Estimated by a model fitted to DFT

| crystal | method | work of separation [J m-2] |
|---|---|---|
| SrHfO3(010)/ZnFe2O4(100) interface | ML-estimated r2SCAN+rVV10 | 2.2 |